Estimates from a network trained on simulations for possibly hypothetical materials.

ML-r2SCAN with HSE06 band edges run on MgAg on top of 4H-SiC (0001) (remark: this method failed a lab check) finished: Ec − EF at the interface = 1.43 eV
ML-DD-RSH-CAM run on HgZn3Si21P3 [C2/m], Si vacancy (remark: further charges may be stable) finished: (0/-1) CTL above the VBM = 0.36 eV
ML-DFT (r2SCAN) run on a-Al2O3–crystalline Zr3Nb interface (remark: a learned potential made the glass; this method failed a lab check) finished: effective work function = 3.67 eV
ML-r2SCAN with HSE06 band edges run on monoclinic PdRe2O8 [C2], Pd-on-O antisite defect (Pd_O) (remark: further charges may be stable) finished: (0/-1) CTL above the VBM = 2.19 eV
ML-DFT (r2SCAN) run on orthorhombic Hf3Cu5Sn4GeSb6 [Pmm2], (012) face finished: γ_surf = 0.86 J m⁻²
ML-r2SCAN on a learned potential's paths run on orthorhombic Cd2PdO4 [Pbam], Pd diffusion via vacancies, ion charge: 2, path: the easiest finished: activation energy for migration = 2.11 eV
ML-HSE06 + SOC run on In0.0625Al0.9375Sb/InP on InAs(110) (remark: this method failed a lab check) finished: conduction band step from In0.0625Al0.9375Sb to InP = -1.00 eV
an ML model of a learned potential run on amorphous Ga10As4Se86 finished: mass density (ρ) = 4.22 g/cm³
ML-DFT (r2SCAN) run on triclinic Al4Si3O12 [P-1] finished: low-frequency dielectric constant = 8.8
ML-TASK run on triclinic K3Ta3GaBO12 [P-1] finished: predicted band gap = 4.44 eV
ML-DFT (r2SCAN) run on largely disordered BaTi on amorphous Al2O3 (remark: a learned potential made the glass) finished: work of adhesion Wad for rigid separation = 3.03 J m⁻²
ML-r2SCAN+rVV10 with HSE06 band edges run on TiSb2 (112)/Cu2CdSiS4 (110) contact (remark: this method failed a lab check) finished: Ec − EF at the interface = 1.24 eV
ML-DFT (r2SCAN) run on orthorhombic Ca3La3Sc11Se10S12 [Amm2], (122) face finished: WF = 3.39 eV
ML-r2SCAN+U+rVV10 run on orthorhombic FeSb2I8 [P2221] (remark: without LO-TO splitting) finished: maximum zone-center phonon frequency (no LO-TO splitting) = 199 cm^-1
ML-r2SCAN+rVV10 run on Bi2Te2Se (0001) with an Ir2Si (001) overlayer (remark: this method failed a lab check) finished: W_sep = 1.13 J m⁻²
ML-hybrid DFT (HSE06) run on AcSnSbO6 [P-31c], (10-12) surface, from the bulk band edges finished: ionisation energy = 8.26 eV